Rough figures, taken from calculations and perturbed at random

baddeleyite-type hafnium oxide, Y-Sn pair (Y_Hf–Sn_Hf)
functional: approximate HSE06
binding energy (positive if they attract) (Sn_Hf(0) + Y_Hf(-1) → Sn_Hf–Y_Hf(-1)): -0.01 eV